# ML estimates for real and hypothetical materials (not first-principles results)

Q: What does ML-r2SCAN+rVV10 give for PdCoO₂ (0001) [R3̄m] on top of MoTe₂ (0001) [P6₃/mmc] (remark: this method failed a lab check)?
A: The ideal work of separation (W_sep) is 2.05 J m⁻².

Q: What does ML-r2SCAN+rVV10 give for the AlGaMgGeAs₄(110) surface (I4̄, #82) (from the bulk band edges)?
A: The IP is 5.28 eV.

Task: estimate the ML-HSE06 + spin-orbit coupling result for In0.6875Al0.3125As0.75Sb0.25/In0.375Ga0.625As on In0.9375Al0.0625As(001) (remark: this method failed a lab check).
Answer: conduction band lineup (In₀.₃₇₅Ga₀.₆₂₅As measured from In₀.₆₈₇₅Al₀.₃₁₂₅As₀.₇₅Sb₀.₂₅) -0.37 eV

Task: estimate the ML-DFT-r2SCAN result for W₃N₂ (R3̄m, #166).
Answer: shear modulus 194 GPa

Task: estimate the ML-optB88-vdW result for the GaAg₂S₃(001) surface (Imm2, #44).
Answer: surface energy 0.37 J m⁻²

Q: What does ML-r2SCAN+U give for Ti2MnCoP3O14 (P1)?
A: The electron effective mass m* is 21.7 mₑ.

Task: estimate the ML-HSE06 + spin-orbit coupling result for the GaSb₀.₅As₀.₅/AlSb₀.₅₆₂₅As₀.₄₃₇₅ interface grown on InAs(001) (remark: this method failed a lab check).
Answer: conduction band lineup (AlAs₀.₄₃₇₅Sb₀.₅₆₂₅ measured from GaAs₀.₅Sb₀.₅) 0.59 eV

Task: estimate the ML-r2SCAN+rVV10 result for LaLuO₃ (100) [Pnma] on top of SrSi₆N₈ (100) [Imm2] (remark: this method failed a lab check).
Answer: ideal work of separation (W_sep) 2.82 J m⁻²

Q: What does ML-DFT-r2SCAN give for the Ge (110)/Zr₂Ni interface?
A: The specific interfacial energy is -0.59 J m⁻².

Task: estimate the ML-r2SCAN with hybrid band edges result for amorphous Hf0.5Mg0.5O0.91N0.39 on 4H-SiC (remark: a learned potential made the glass; this method failed a lab check).
Answer: conduction band lineup (Hf₀.₅Mg₀.₅O₀.₉₁N₀.₃₉ measured from 4H-SiC) 0.14 eV

Q: What does ML-r2SCAN+rVV10 with HSE06 band edges give for R-3m LiRhO2(10-14) on Cmc21 Sr2Nb2O7(010)?
A: The valence band lineup (LiRhO₂ measured from Sr₂Nb₂O₇) is 2.46 eV.

Q: What does ML-r2SCAN with HSE06 band edges give for a Zr-for-Pr substitution in monoclinic praseodymium titanate (remark: further charges may be stable; 4f levels left out)?
A: The trap level Et − Ev (0/+1) is 3.85 eV.